Estimates for ideal, clean interfaces

compound; method; remark; work of separation [J/m^2]
interface between Pd(111) and TaN(11−20) (ε-TaN type); estimated r²SCAN+rVV10; this method has passed no lab check, and failed one on pairs that react; 2.35
P21/m HfTe3(001) on Im-3m K(100); estimated r²SCAN+rVV10; -; 1.01